## hexagonal Sr<sub>5</sub>Ir<sub>3</sub>O<sub>12</sub> (No. 189)
ML-DFT (r2SCAN) results
estimated E<sub>g</sub>: 0.00 eV

## amorphous Ta<sub>0.9</sub>Sr<sub>0.1</sub>Te<sub>2.35</sub>/GaN heterojunction
ML-r2SCAN with hybrid band edges results
remark: a learned potential made the glass; this method failed a lab check
conduction-edge offset (insulator minus the semiconductor): 0.90 eV

## La<sub>0.5</sub>Bi<sub>0.5</sub>InO<sub>3</sub>/Ba<sub>0.5</sub>Sr<sub>0.5</sub>HfO<sub>3</sub> interface (substrate: KTaO<sub>3</sub>(001))
an ML model of a dielectric-dependent hybrid+SOC results
remark: this method failed a lab check
valence band step from the second layer to the first layer: 1.21 eV

## hexagonal La<sub>3</sub>FeAlS<sub>7</sub> (No. 173), (11-20) surface plane, from the bulk band edges
ML-hybrid DFT (HSE06) results
VBM depth below vacuum: 4.15 eV

## amorphous 98SiO<sub>2</sub>-2Y<sub>2</sub>O<sub>3</sub> (mol%)
ML-DFT (r2SCAN) results
remark: a learned potential made the glass
energy of formation per atom: -2.95 eV atom⁻¹

## amorphous 60ZrO<sub>2</sub>-28.9HfO<sub>2</sub>-11.1Ta<sub>2</sub>O<sub>5</sub> (mol%)
ML-r2SCAN+rVV10 results
remark: a learned potential made the glass
material density: 7.10 g/cm^3

## Ti2Si3Sn3O16 (P21/c)
ML-DFT (r2SCAN) results
average linear thermal expansivity at T = 300 K: 3.3 ×10⁻⁶ K⁻¹

## amorphous Ti0.6Si0.4O2 on 4H-SiC
ML-r2SCAN with hybrid band edges results
remark: a learned potential made the glass; this method failed a lab check
conduction-edge offset (insulator minus the semiconductor): 0.41 eV

## non-crystalline Si33.7Ta4.6Ca3.3O10.5N47.8
ML-DFT (r2SCAN) results
remark: a learned potential made the glass
static k value: 10.1

## F solute in Ag at 600 K
ML-DFT (r2SCAN) results
Gibbs energy of GB segregation: -0.61 eV

## Ra2Mn(OH)6 (P21/c)
ML-r2SCAN+U and HSE06 results
ε<sub>s</sub>: 13.9

## monoclinic Gd<sub>5</sub>NbRu<sub>5</sub> (No. 12)
ML-DFT (r2SCAN) results
intrinsic resistivity at 300 K: 58 micro-ohm cm

## tetragonal Ca<sub>5</sub>Mg<sub>5</sub>Al<sub>2</sub>Sb<sub>5</sub> (No. 140)
ML-DFT (r2SCAN) results
formation energy per atom: -0.75 eV atom⁻¹

## Tm3Ag3Sb4 (I-43d), (611) surface
ML-r2SCAN+rVV10 results
remark: 4f levels left out
VBM depth below vacuum: 4.57 eV

## orthorhombic Rh<sub>6</sub>AuAl<sub>5</sub> (No. 65)
ML-DFT (r2SCAN) results
formation energy per atom: -0.97 eV atom⁻¹

## orthorhombic CdSiO<sub>3</sub> (No. 62)
ML-hybrid DFT (HSE06) results
estimated E<sub>g</sub>: 4.02 eV

## triclinic C<sub>13</sub>H<sub>15</sub>FO<sub>5</sub> (No. 2)
ML-r2SCAN+rVV10 results
m<sub>e</sub>*: 8.2 m₀

## ZrCo<sub>2</sub> in contact with ZnO(0001)
ML-DFT (r2SCAN) results
interfacial energy σ: -2.87 J/m2

## hexagonal WMoSe<sub>2</sub>S<sub>2</sub> (No. 187), Nb replacing W
ML-r2SCAN+rVV10 with HSE06 band edges results
remark: further charges may be stable
E(0/-) - E<sub>VBM</sub>: 0.06 eV

## Nb<sub>3</sub>Pb in contact with AlGaAs<sub>2</sub>(110)
ML-r2SCAN with HSE06 band edges results
remark: this method failed a lab check
φ<sub>Bn</sub>: 0.86 eV

## monoclinic PbCrO<sub>4</sub> (No. 13)
ML-r2SCAN+U results
formation energy per atom: -1.60 eV atom⁻¹

## cubic Ti<sub>6</sub>MnGe (No. 200), (201) surface plane
ML-DFT (r2SCAN) results
E<sub>surf</sub>: 1.93 J/m2

## In0.1875Ga0.8125As0.5P0.5/ZnSe on Al0.1875Ga0.8125As(110)
ML-HSE06+SOC results
remark: this method failed a lab check
conduction band step from the first layer to the second layer: 0.01 eV

## β-In<sub>0.5</sub>Ga<sub>1.5</sub>O<sub>3</sub>/β-In<sub>0.25</sub>Ga<sub>1.75</sub>O<sub>3</sub> interface (substrate: β-Ga<sub>2</sub>O<sub>3</sub>(−201))
an ML model of a dielectric-dependent hybrid+SOC results
remark: this method failed a lab check
valence band step from the second layer to the first layer: 0.18 eV

## trigonal SnS<sub>2</sub>(0001) on top of SiC(110) (F-43m), coincidence cell 4
ML-r2SCAN+rVV10 results
remark: this method failed a lab check
W<sub>sep</sub>: 0.68 J/m2

## tetragonal Ta<sub>2</sub>Sn<sub>2</sub>WSeO<sub>13</sub> (No. 82), (110) surface plane
ML-DFT (r2SCAN) results
E<sub>surf</sub>: 0.59 J/m2

## In(001)/ML ZrNCl contact
ML-r2SCAN+rVV10 with HSE06 band edges results
remark: this method failed a lab check
φ<sub>Bn</sub>: 0.18 eV

## ScAu2 (P2/c), (011) surface
ML-r2SCAN+rVV10 results
E<sub>surf</sub>: 1.65 J/m2

## Bi(0001) on ZrSiO4(100) (zircon structure)
ML-r2SCAN+rVV10 results
remark: this method failed a lab check
W<sub>sep</sub>: 0.36 J/m2

## triclinic KNdSe<sub>2</sub> (No. 2), (011) surface plane
ML-r2SCAN+rVV10 results
E<sub>surf</sub>: 0.51 J/m2

## Nb2Zn3Re3As2 (Cmcm), (011) surface
ML-DFT (r2SCAN) results
E<sub>surf</sub>: 1.51 J/m2

## tetragonal Tb<sub>2</sub>O<sub>2</sub>Te(103) on top of cubic YZn(110)
ML-r2SCAN+rVV10 results
remark: this method failed a lab check
W<sub>sep</sub>: 1.45 J/m2